* Na₂LiPrInH₉ (space group #1), T = 300 K: ML-r2SCAN median mean free path of heat carriers 22 nm